Calculated results with some random noise added

* monoclinic zirconium(IV) oxide (space group P21/c), aluminum-for-zirconium substitution complexed with a magnesium-for-zirconium substitution: approximate HSE (remark: the host may rearrange around Al_Zr–Mg_Zr(+1); the host may rearrange around Al_Zr–Mg_Zr(0)) (+1/0) thermodynamic transition level above the valence band edge 0.53 eV
* polar orthorhombic hafnium(IV) oxide (space group Pca21), titanium-for-hafnium substitution complexed with an oxygen-site vacancy: approximate HSE (-2/-4) thermodynamic transition level above the valence band edge 5.64 eV
* monoclinic ordered Hf0.5Zr0.5O2 (space group Pc), aluminum-for-zirconium substitution complexed with an oxygen-site vacancy, ordered arrangement of the alloy atoms: approximate HSE (0/-1) thermodynamic transition level above the valence band edge 4.66 eV
* diamond cubic Si (space group Fd-3m), Bi on Si's site next to a vacancy of Si: approximate HSE (remark: at or just beyond a band edge in HSE06) (+2/+1) thermodynamic transition level above the valence band edge 0.28 eV
* 4H-carborundum, boron-for-carbon substitution complexed with a boron-for-carbon substitution: approximate HSE (+1/0) thermodynamic transition level above the valence band edge 0.02 eV